Estimates for ideal, clean interfaces

Calculations on the trigonal InSiTe3(0001)/cubic Ge(111) interface with ML-estimated r2SCAN+rVV10 yield a work of separation of 0.66 J/m².